Predictions of a model fitted to DFT for real and hypothetical materials (not simulated directly).

[ML-DFT (r2SCAN)] non-crystalline ZnAlSiSnOx (Zn:Al:Si:Sn = 59:18:14:9) (remark: a learned potential made the glass): low-frequency dielectric constant = 10.7
[ML-r²SCAN+rVV10] Sr2RhAs (100) (P21/m, no. 11): work function φ = 2.40 eV
[ML-r²SCAN+rVV10 on a learned potential's paths] RbThAsS2OF4 (Pmma, no. 51), diffusion of interstitial rubidium, ion charge: 1, path: the easiest: migration energy barrier = 0.30 eV
[ML-DFT (r2SCAN)] Ca5ScIn12Ag5Pt5 (Pmmm, no. 47): free-carrier plasma frequency = 3.94 eV
[ML-r²SCAN+U and HSE06] MnPb2F6 (P21/c, no. 14): ε_∞ = 2.77
[ML-r²SCAN+rVV10 with HSE06 band edges] TiN(001) on HfO2(001) (tetragonal zirconia structure): electron injection barrier = 1.25 eV
[ML-DFT (r2SCAN)] MnZn6Rh (I4/mmm, no. 139): shear modulus μ = 50 GPa
[ML-DFT (r2SCAN)] Rh2SiB (R3m, no. 160): free-carrier plasma frequency = 4.93 eV
[ML-r²SCAN+U] KNi2CoO6 (C2/c), (010) surface: ionisation energy = 4.43 eV
[ML-r²SCAN+U+rVV10] CuMg(OAg)4 (010) (C2/c, no. 15): surface formation energy = 1.16 J/m²
[ML-DFT (r2SCAN)] Ba5In2Sn (I4/mcm): shear modulus μ = 10.4 GPa
[ML-DFT (r2SCAN)] Ra3SrTa2O9 (P63/m, no. 176): average electron effective mass = 1.15 mₑ